Machine-learning estimates, not calculations

crystal & system & theory & remark & ε(+2/+1) − Ev [eV] \\
\hline
4H-CSi & C-on-Si antisite paired with an interstitial Cr atom & surrogate HSE06 & shallow levels aren't counted & 1.04 \\